Estimates for ideal, clean interfaces

Fm-3m ZrB12(111) on P63/mmc WB2(0001) | ML-predicted r2SCAN+rVV10 | separation work: 8.35 J m⁻²
hexagonal ScB₂(0001)/trigonal GeO₂(101̄0) junction | ML-predicted r2SCAN+rVV10 (remark: this method failed a lab check: work of separation) | separation work: 4.59 J m⁻²
I4/mmm WSi2(001) on R-3m CuGaO2(01-12) | ML-predicted r2SCAN+rVV10 (remark: this method failed a lab check: work of separation) | separation work: 1.69 J m⁻²
tetragonal FePt(001)/AlB2-type YSi₂(101̄0) junction | ML-predicted r2SCAN+rVV10 | separation work: 3.82 J m⁻²